Crystal; Method; Shortest distance across the interface [Å]
Pm-3m MgPd(111) on P-3m1 TiS2(0001); ML-r²SCAN+rVV10; 2.3
Ti₃AlN(111) on BaZrO₃(110); ML-r²SCAN+rVV10; 1.9
Pnma ThSe2(101) on P63/mmc WSe2(0001), fit 2; ML-r²SCAN+rVV10; 3.3
CuAu₃(100) on RbAu(110); ML-r²SCAN+rVV10; 2.6
NiCl₂(0001) on Ta(110), coincidence cell 2; ML-r²SCAN+rVV10; 2.5
YOF(0001) on MnAs(10-11), coincidence cell 2; ML-r²SCAN+rVV10; 2.1
Pd₂Si(11-21) on Bi₂Te₃(0001); ML-r²SCAN+rVV10; 2.6
YPd₃(110) on InN(0001)A; ML-r²SCAN+rVV10; 2.1
RuAl(100) on AlGaAs₂(100) [zincblende (110)]; ML-r²SCAN+rVV10; 2.3
I-42m Cu2CdGeSe4(001) on P-3m1 BaMg2Sb2(0001); ML-r²SCAN+rVV10; 2.5
Mg₂PN₃(100) on Al₂TiO₅(010); ML-r²SCAN+rVV10; 1.9
CaSb₂O₆(10-12) on BaO₂(001); ML-r²SCAN+rVV10; 2.1
HoTe(100) on MoP(0001), coincidence cell 3; ML-r²SCAN+rVV10; 2.7
P-31m Ta2N(10-10) on Fd-3m C(110); ML-r²SCAN+rVV10; 1.9
PtSn(10-10) on ZrSi(001); ML-r²SCAN+rVV10; 2.4
Ar(100) on Cs₂S(100); ML-r²SCAN+rVV10; 3.7
TaAs(001) on Si(110), coincidence cell 4; ML-r²SCAN+rVV10; 2.5
Al(100) on MgI₂(0001); ML-r²SCAN+rVV10; 3.8
Mg₂Si(110) on trigonal SiO₂(01-11); ML-r²SCAN+rVV10; 1.9
TbN(100) on TiH₂(101); ML-r²SCAN+rVV10; 2.1
WSe₂(0001) on Sb₂TeSe₂(0001); ML-r²SCAN+rVV10; 3.7
LaYO₃(001) on BiS₂(10-1); ML-r²SCAN+rVV10; 2.1
AgAlSe₂(101) on BeSe(110); ML-r²SCAN+rVV10; 2.2
Mo₂N(100) on GaAs(110); ML-r²SCAN+rVV10; 2.5